Surrogate-model predictions

| Crystal | Functional | Remark | Work per unit area to separate the interface into two free surfaces [J/m²] |
|---|---|---|---|
| P6/mmm ThNi2(10-10) on P63/mmc Ho(10-10) | estimated r2SCAN+rVV10 | - | 3.99 |
| Fm-3m TaN(100) on Pm-3m Mg3NF3(100) | estimated r2SCAN+rVV10 | this method failed a lab check: work of separation | 1.54 |